This document contains no calculations or measurements, only machine-learned estimates of what each named method would give. Some random noise has been added.

The estimated r2SCAN data give the interface segregation energy (referenced to the dopant inside the semiconductor, negative if the best interface site attracts it) for one Cr atom in an interstitial position where BaGe meets Si(001) (remark: an idealized interface) as -1.5 eV.
Estimated r2SCAN work of separation (relaxed, with the impurity staying on whichever surface gives the lower energy) for the interface between W(110) and rock salt-type ZrC(001) containing F at 1.00 monolayer coverage (remark: not checked against measurements): about 0.8 J/m².
Result for the RuAl(110)-on-orthorhombic perovskite-type LaScO3(001) interface carrying 11.8 atoms of Si per square nanometre (remark: this method failed a lab check: a work of adhesion's change between two substrates), estimated r2SCAN+rVV10 level, relaxed film-substrate work of separation: 2.17 J/m².
The estimated HSE06 data give the pairwise binding energy for the Al_i defect as a nearest neighbour of the F_Se substitutional defect in bulk 2H-WSe2 (remark: all defects neutral) as 1.94 eV.
For a system consisting of SiGe, ordered as zinc blende (the real alloy is random) with a single Na interstitial sitting right next to Be occupying one Ge site, the estimated HSE06 neutral binding energy (referenced to the two isolated neutral defects, positive if pairing is favoured) is 1.4 eV.
